Estimated by a model fitted to DFT

Tb (10-11) on MgCl2 (0001) | surrogate r²SCAN+rVV10 (remark: this method failed a lab check: work of separation) | separation work 0.46 J/m²
Pnma NiGe(001) on I4/mmm TiAl3(101) | surrogate r²SCAN+rVV10 | separation work 3.27 J/m²
Cu2HgSiTe4 (110) on BaSnO3 (110) | surrogate r²SCAN+rVV10 | separation work 0.84 J/m²
P63/mmc Hf(10-11) on F-43m AlAs(100) | surrogate r²SCAN+rVV10 (remark: this method failed a lab check: work of separation) | separation work 2.78 J/m²
Al (100) on LaGa2 (10-11) | surrogate r²SCAN+rVV10 | separation work 1.97 J/m²
In (101) on Nb5Si3 (101) | surrogate r²SCAN+rVV10 | separation work 2.48 J/m²
Fd-3m C(110) on Fd-3m Gd2Ti2O7(110) | surrogate r²SCAN+rVV10 | separation work 1.3 J/m²
TaP (001) on LuIr2 (100) | surrogate r²SCAN+rVV10 | separation work 4.6 J/m²
PtSn2 (110) on V3Ge (100) | surrogate r²SCAN+rVV10 | separation work 2.45 J/m²
V2GaC (0001) on Nb3Pt (100) | surrogate r²SCAN+rVV10 | separation work 5.11 J/m²
HfN (100) on YI3 (0001) | surrogate r²SCAN+rVV10 (remark: this method failed a lab check: work of separation) | separation work 0.5 J/m²
YH2 (110) on LaCd (100) | surrogate r²SCAN+rVV10 | separation work 1.47 J/m²
HoMg (100) on YAlO3 (110) | surrogate r²SCAN+rVV10 (remark: this method failed a lab check: work of separation) | separation work 1.98 J/m²
P63/mmc Be(0001) on Pm-3n Nb3Sn(111) | surrogate r²SCAN+rVV10 | separation work 3.38 J/m²
NbIr (100) on Al (100) | surrogate r²SCAN+rVV10 | separation work 5.11 J/m²
In (101) on rhombohedral CuAlO2 (11-20) | surrogate r²SCAN+rVV10 (remark: this method failed a lab check: work of separation) | separation work 0.76 J/m²
TiGe2 (010) on Rh (100) | surrogate r²SCAN+rVV10 | separation work 4.17 J/m²
Fm-3m PtIn2(110) on P-31c Ti6O(10-10) | surrogate r²SCAN+rVV10 | separation work 3.2 J/m²
Ni3B (010) on Ni (100) | surrogate r²SCAN+rVV10 | separation work 4.42 J/m²
Cmcm Hf3AlN(001) on Fm-3m ThP(100) | surrogate r²SCAN+rVV10 | separation work 2 J/m²
Ta4N5 (001) on Zn (0001) | surrogate r²SCAN+rVV10 | separation work 1.31 J/m²
DyCl3 (001) on MoO3 (100) | surrogate r²SCAN+rVV10 | separation work 0.02 J/m²
Fm-3m Rh(111) on Pnma NiGe(001) | surrogate r²SCAN+rVV10 | separation work 3.54 J/m²
Y2O3 (110) on LaLuO3 (001) | surrogate r²SCAN+rVV10 | separation work 1.49 J/m²